Estimates, from a fitted model

Columns: ML-estimated band gap [electron-volts]; ML-estimated incompressibility [gigapascals]; ML-estimated atomic volume [Å³]; ML-estimated formation enthalpy [eV/atom]
Li3Al0.7Ga0.3P2 = 2.5, 49.7, 16.23, -0.83
KIn(IO3)4 = 4.2, 27.2, 16.20, -0.73
LiPIn2Se2 = 2.0, 42.1, 25.6, -0.77
La1.2Gd0.8O3 = 5.5, 127, 16.06, -3.77
PbS0.7Te0.3 = 0.36, 48.3, 28.4, -0.46
Lu0.4Pr0.6VO4 = 3.4, 121, 13.97, -3.13
LiTmSe2 = 2.9, 45.4, 22.7, -1.90
Tb7Se3N5 = 2.0, 100, 19.73, -2.03
MnTiRuO6 = 0.68, 205, 10.29, -2.05
Pr0.03Er2.97GaS6 = 2.8, 78, 22.1, -1.98
LiRb3TiSe4 = 2.4, 16.4, 32.7, -1.41
Hg3Te2F2 = 2.2, 37.8, 23.3, -0.85
HoGa2Sb2Cl15 = 3.9, 12.6, 29.5, -1.41
Lu2PdRuO6 = 0.8, 187, 11.62, -2.44
Sr2YGaTe5 = 1.2, 34.0, 32.8, -1.42
Na3Ce2Fe3O9 = 1.9, 110, 12.54, -2.42
Er0.01Y0.99InS3 = 2.0, 63, 23.2, -1.55
Cs4BiAs2.85P0.15S7 = 1.8, 16.8, 31.7, -0.80
strontium hydroxide bromide = 5.8, 29.9, 19.29, -2.24
Cd4CsGa5Se12 = 2.3, 31.7, 27.0, -0.80
ZnBi2Se3S = 0.9, 37.0, 26.3, -0.47
Cd0.63Hg0.37Se = 0.8, 52, 28.3, -0.53
CsYSe2 = 3.2, 38.8, 32.1, -2.01
TbLiTe2 = 1.7, 33.6, 28.8, -1.47